However they are worded, all statements below give machine-learned estimates of the named method's results, not calculations or measurements. Some random noise has been added.

For a system consisting of the In (101)/La2SiO5 (-101) (X1 oxyorthosilicate type) junction incorporating 4.1 Mg atoms per square nanometre (remark: this method failed a lab check: a work of adhesion's change between two substrates), the ML-predicted r2SCAN+rVV10 interfacial work of separation (both surfaces relaxed, impurity retained by the one that binds it more strongly) is 1.11 J/m^2.
With exchange and correlation described by ML-predicted r2SCAN meta-GGA, the interfacial segregation energy (energy at the preferred interface site, taking the semiconductor interior as zero) for C at an interstitial site sitting between the NiP3 film and the Si (110) surface (remark: an idealized interface) is -1.27 eV.
The dopant segregation energy (best interface site relative to the semiconductor interior, negative if the interface is preferred) for VCoSi on Si (111) with interstitial Au at the interface (remark: an idealized interface), according to ML-predicted r2SCAN meta-GGA, is -2.0 eV.
For the relaxed film-substrate work of separation for the Os (0001)/CaF2 (111) (fluorite type) interface with Cr at 1/2 monolayer coverage (remark: this method failed a lab check: a work of adhesion's change between two substrates), the ML-predicted r2SCAN+rVV10 value is 1.0 J/m^2.
Our ML-predicted r2SCAN meta-GGA estimate of the work of separation after relaxation for Ta (110) on HfO2 (001) (tetragonal zirconia structure) with C at a dose of 5.2e14 cm^-2 trapped beneath the film (remark: not checked against measurements) is 1.43 J/m^2.
System: a vacancy decorated with three C and one In on adjacent substitutional sites in diamond cubic Si (Fd-3m); functional: ML-predicted HSE06 hybrid DFT; total binding energy (fully separated minus clustered, neutral charge states throughout): 3.0 eV.
According to ML-predicted r2SCAN meta-GGA, the bulk-to-interface segregation energy for the S_i defect at the plane of contact between Mo3Ge and Si (110) (remark: an idealized interface) equals -1.77 eV.
Estimated pairing energy (neutral defects, positive if bound) for a defect pair of a Ta substitutional and a vanadium substitutional in Si (elemental silicon) (ML-predicted HSE06 hybrid DFT): 2.13 eV.
For tungsten incorporated on the silicon sublattice paired with hafnium incorporated on the nitrogen sublattice (W_Si–Hf_N) in sinoite (Si2N2O), the complex binding energy for neutral pair from neutral constituents (positive if bound) at the ML-predicted HSE06 hybrid DFT level of theory is 2.8 eV.
We report the ML-predicted r2SCAN meta-GGA interfacial dopant segregation energy for interstitial Zn at the interface of Si (111) with an overlayer of Yb (remark: an idealized interface) as -3.2 eV.
The ML-predicted r2SCAN+rVV10 functional places the relaxed adhesion energy (work per area to split the interface, minimized over which surface keeps the impurity) for Rh (001)/PdCoO2 (01-12) (delafossite type) with Mg impurities at 2.3e14 cm⁻² between film and substrate (remark: this method has passed no lab check, and failed one on pairs that react) at 2.52 J/m^2.
The ML-predicted HSE06 hybrid DFT value of the pairing energy for neutral pair from neutral constituents (positive = bound) for interstitial Ag neighboring a vanadium substitutional on Ge in zinc-blende Si₀.₅Ge₀.₅ (F-43m, #216, chemically ordered alloy) is about 1.8 eV.
The ML-predicted r2SCAN meta-GGA prediction for the impurity-modified work of separation of a layer of W (110) on a substrate of YF3 (001) (β-YF3 type) with 5.7 P atoms per square nanometre sandwiched between them (remark: not checked against measurements) is 0.12 J/m^2.
Based on ML-predicted HSE06 hybrid DFT, the binding energy (neutral pair relative to its separate neutral parts, positive if bound) for the nearest-neighbour pair of one C atom adsorbed on the sheet and the W monovacancy in ML WS2 is estimated at 2.0 eV.
Question: For C at a site normally held by Si placed at the Zr5Ge3-on-Si (111) interface (remark: an idealized interface), what is the energy of segregation (dopant at the optimal interface site minus dopant in the semiconductor) in ML-predicted r2SCAN meta-GGA? Answer: about -1.4 eV.
